Estimates for ideal, clean interfaces

[ML-estimated r²SCAN+rVV10] Be(0001) on an Yb(100) substrate: work of separation = 2.44 J/m²
[ML-estimated r²SCAN+rVV10] ZnSe(100) on a rhombohedral MoS2(0001) substrate: work of separation = 0.31 J/m²
[ML-estimated r²SCAN+rVV10] ZrSi2(021) on a CoSn2(101) substrate: work of separation = 1.73 J/m²
[ML-estimated r²SCAN+rVV10] HfSiO4(101) on a BPO4(100) substrate: work of separation = 0.42 J/m²